Machine-learning estimates, not calculations

1. HfS₂ (0001) [P3̄m1]/GaN (0001)A [P6₃mc]: ML-predicted r2SCAN+rVV10 work of separation 1.34 J/m^2
2. NbB (001) [Cmcm]/Ga₂O₃ (100) [C2/m]: ML-predicted r2SCAN+rVV10 (remark: this method failed a lab check: work of separation) work of separation 1.67 J/m^2
3. Zr₃AlN (001) [Cmcm]/CaTi₂O₄ (010) [Cmcm]: ML-predicted r2SCAN+rVV10 work of separation 2.75 J/m^2
4. Pm-3m YbHg(111) on Fm-3m Fe3Si(111): ML-predicted r2SCAN+rVV10 work of separation 2.28 J/m^2
5. HfMo₂ (111) [Fd3̄m]/TaB (111) [Cmcm]: ML-predicted r2SCAN+rVV10 work of separation 5.43 J/m^2
6. Bi₁₂GeO₂₀ (100) [I23]/BaS (100) [Fm3̄m]: ML-predicted r2SCAN+rVV10 work of separation 0.82 J/m^2
7. Fm-3m NbN(100) on R3c BiFeO3(11-20): ML-predicted r2SCAN+rVV10 (remark: this method failed a lab check: work of separation) work of separation 2.15 J/m^2
8. LaMg₃ (110) [Fm3̄m]/Sb₂Te₃ (0001) [R3̄m]: ML-predicted r2SCAN+rVV10 (remark: this method failed a lab check: work of separation) work of separation 1.02 J/m^2
9. interface between TiN (001) and ZrSiO₄ (101) (zircon type): ML-predicted r2SCAN+rVV10 (remark: this method failed a lab check: a work of adhesion's change between two substrates) work of separation 1.26 J/m^2
10. NaBr (100) [Fm3̄m]/LaCuOS (001) [P4/nmm]: ML-predicted r2SCAN+rVV10 work of separation 0.74 J/m^2
11. Ru (0001) [P6₃/mmc]/TmOI (001) [P4/nmm]: ML-predicted r2SCAN+rVV10 (remark: this method failed a lab check: work of separation) work of separation 0.75 J/m^2
12. WC (112̄0) [P6̄m2]/TlSbTe₂ (0001) [R3̄m]: ML-predicted r2SCAN+rVV10 (remark: this method failed a lab check: work of separation) work of separation 0.99 J/m^2
13. R-3m MgCN2(01-12) on Pna21 MgSiN2(010): ML-predicted r2SCAN+rVV10 work of separation 0.88 J/m^2
14. Ag (111) [Fm3̄m]/ZrTe₃ (001) [P2₁/m]: ML-predicted r2SCAN+rVV10 work of separation 0.97 J/m^2
15. MnPt (110) [P4/mmm]/In (101) [I4/mmm]: ML-predicted r2SCAN+rVV10 work of separation 2.33 J/m^2
16. Pt₃Ge₂ (101) [Pnma]/TeO₂ (100) [P4₁2₁2]: ML-predicted r2SCAN+rVV10 (remark: this method failed a lab check: work of separation) work of separation 0.6 J/m^2
17. NiAs (101̄0) [P6₃/mmc]/InF₃ (011̄2) [R3̄c]: ML-predicted r2SCAN+rVV10 (remark: this method failed a lab check: work of separation) work of separation 0.51 J/m^2
18. NbIr (101) [P4/mmm]/TiSi (110) [Pnma]: ML-predicted r2SCAN+rVV10 work of separation 4.01 J/m^2
19. NbIr (100) [P4/mmm]/NaCl (110) [Fm3̄m]: ML-predicted r2SCAN+rVV10 (remark: this method failed a lab check: work of separation) work of separation 0.92 J/m^2
20. Mo₅Si₃ (110) [I4/mcm]/TmAu (100) [Pm3̄m]: ML-predicted r2SCAN+rVV10 work of separation 3.35 J/m^2
21. HoRh (100) [Pm3̄m]/MoO₂ (100) [P4₂/mnm]: ML-predicted r2SCAN+rVV10 work of separation 3.05 J/m^2
22. BaTiO₃ (010) [Amm2]/Gd₃BiO₃ (100) [C2/m]: ML-predicted r2SCAN+rVV10 work of separation 1.63 J/m^2
23. TaGe₂ (101̄0) [P6₂22]/Ga₂AsP (100) [P4̄m2] [zincblende (110)]: ML-predicted r2SCAN+rVV10 (remark: this method failed a lab check: work of separation) work of separation 1.64 J/m^2
24. Li (110) [Im3̄m]/BeO₂H₂ (001) [P2₁2₁2₁]: ML-predicted r2SCAN+rVV10 (remark: this method failed a lab check: work of separation) work of separation 0.58 J/m^2